ML estimates for real and hypothetical materials

Task: estimate the ML-r2SCAN with HSE06 band edges result for the Ta2Se–BAs(001) interface (remark: this method failed a lab check).
Answer: n-type SBH 1.27 eV

Q: What does ML-r2SCAN with HSE06's shift give for amorphous Hf48Ti34Sr18 oxide (remark: a learned potential made the glass; this method failed a lab check)?
A: The estimated optical band gap (Tauc) is 4.43 eV.